compound & space group & theory & remark & result \\
\hline
Zn16Ga3Ag12Pd2Au12 & P1 & ML-r2SCAN & - & intrinsic resistivity at 300 K 13 micro-ohm cm \\
P63mc AlN(10-10) on Pm-3m TlCl(110), fit 2 & - & ML-r2SCAN+rVV10 with HSE06 band edges & - & valence band offset (film relative to the substrate) -0.3 eV \\
nickel monoaluminide (110) bonded to FeSi-type rhodium silicide (110) & - & ML-r2SCAN+rVV10 & this method failed a lab check & separation work 2.8 J/m2 \\
amorphous Al88Hf12 oxynitride with 28% N & - & ML-r2SCAN with HSE06's shift & a learned potential made the glass; this method failed a lab check & estimated Tauc gap 4.6 eV \\
Sc$_{2}$PdAu (113) surface & P4/mmm & ML-r2SCAN & - & E$_{surf}$ 1.4 J/m2 \\
β-Al0.25In0.5Ga1.25O3/β-Al0.75In0.5Ga0.75O3 on β-Ga2O3(001) & - & an ML model of a dielectric-dependent hybrid + SOC & this method failed a lab check & valence band offset (first layer relative to the second layer) 0.1 eV \\
BaAs2 & Pna21 & ML-r2SCAN & - & estimated VBM–CBM gap 0.8 eV \\
Ba$_{2}$Cu$_{2}$Ga (21$\bar{3}$1) surface & R$\bar{3}$m & ML-r2SCAN+rVV10 & - & work function φ 2.6 eV \\